# A fitted model's guesses for real and hypothetical materials

formula  symmetry  theory  ε2 at 633 nm
Sr2Sc2BeSiC  R3m  ML-r²SCAN  11.6